Machine-learning estimates, not calculations

| formula | functional | remark | work of separation [J/m^2] |
|---|---|---|---|
| Ca (111) bonded to C49-type TiSi2 (111) | ML-predicted r²SCAN+rVV10 | this method has passed no lab check, and failed one on pairs that react | 2.25 |
| Fm-3m NbN(100) on P43212 ZnP2(001) | ML-predicted r²SCAN+rVV10 | this method failed a lab check: work of separation | 1 |
| MgPd (110) on top of ErMg (111) | ML-predicted r²SCAN+rVV10 | - | 2.39 |
| CaTi2O4 (010) on top of ThN (111) | ML-predicted r²SCAN+rVV10 | - | 2.5 |
| NiSi (001) on top of ZrB2 (0001) | ML-predicted r²SCAN+rVV10 | - | 4.23 |
| P-3m1 HfTe2(0001) on P6/mmm YCu5(10-10) | ML-predicted r²SCAN+rVV10 | - | 1.29 |
| CuZn (110) bonded to RuSi (110) | ML-predicted r²SCAN+rVV10 | this method has passed no lab check, and failed one on pairs that react | 3.05 |
| Pm-3m NbIr3(110) on Ia-3 Pr2O3(110) | ML-predicted r²SCAN+rVV10 | this method failed a lab check: work of separation | 2.52 |
| Zr (0001) bonded to B-ended W2B (001) | ML-predicted r²SCAN+rVV10 | this method has passed no lab check, and failed one on pairs that react | 4.72 |
| Nb3Ge (100) on top of hexagonal CdSe (11-20) | ML-predicted r²SCAN+rVV10 | this method failed a lab check: work of separation | 2.03 |
| NbIr (101) on top of SrRuO3 (010) | ML-predicted r²SCAN+rVV10 | - | 4.01 |
| F-43m BeS(111)B on P-3m1 MgBr2(0001) | ML-predicted r²SCAN+rVV10 | - | 0.29 |
| P21/c As2S3(010) on Fm-3m PbS(110) | ML-predicted r²SCAN+rVV10 | - | 0.39 |
| R-3m PtCoO2(0001) on I4/mmm Sr2ZnN2(001) | ML-predicted r²SCAN+rVV10 | this method failed a lab check: work of separation | 2.55 |
| R-3 Mo3Te4(10-11) on C2/m Ta2Te3(20-1) | ML-predicted r²SCAN+rVV10 | - | 0.33 |
| CuAl (10-1) on top of Ag (110) | ML-predicted r²SCAN+rVV10 | - | 2.48 |
| BaSe3 (001) on top of Cs2PtCl6 (100) | ML-predicted r²SCAN+rVV10 | - | 0.18 |
| WN (0001) on top of Al (111) | ML-predicted r²SCAN+rVV10 | - | 5.4 |
| Pm-3m YZn(110) on P63/mmc Hf(10-11) | ML-predicted r²SCAN+rVV10 | - | 2.8 |
| bcc W (110) on top of RuTe2 (100) | ML-predicted r²SCAN+rVV10 | this method failed a lab check: work of separation | 2.45 |
| Pm-3m HoHg(111) on P-3m1 La2O3(0001) | ML-predicted r²SCAN+rVV10 | this method failed a lab check: work of separation | 1.44 |
| KLaTe2 (10-14) on top of YScO3 (001) | ML-predicted r²SCAN+rVV10 | - | 0.96 |
| Pnnm CuSe2(001) on P63/mmc TaS2(0001) | ML-predicted r²SCAN+rVV10 | - | 0.34 |
| Cr3Si (100) on top of Ti2AlC (0001) | ML-predicted r²SCAN+rVV10 | - | 4.8 |
| Tl(0001) on Sc2O3(110) (bixbyite structure) | ML-predicted r²SCAN+rVV10 | this method failed a lab check: a work of adhesion's change between two substrates | 0.58 |
| CuZn (110) bonded to SrO (110) | ML-predicted r²SCAN+rVV10 | this method failed a lab check: a work of adhesion's change between two substrates | 1.32 |
| LaCu2 (0001) on top of Cs2TeCl6 (111) | ML-predicted r²SCAN+rVV10 | this method failed a lab check: work of separation | 2.23 |
| LaMg3 (100) on top of cubic HfO2 (110) | ML-predicted r²SCAN+rVV10 | this method failed a lab check: work of separation | 1.81 |
| Ti2GaC (0001) on top of CuBSe2 (101) | ML-predicted r²SCAN+rVV10 | this method failed a lab check: work of separation | 2.98 |
| Mo3B2 (201) on top of BaAg2 (112) | ML-predicted r²SCAN+rVV10 | - | 2.16 |
| Mo3Ge (111) on top of Cu (100) | ML-predicted r²SCAN+rVV10 | - | 3.46 |
| Hf5Si3 (10-10) on top of MoC (11-20) | ML-predicted r²SCAN+rVV10 | - | 4.33 |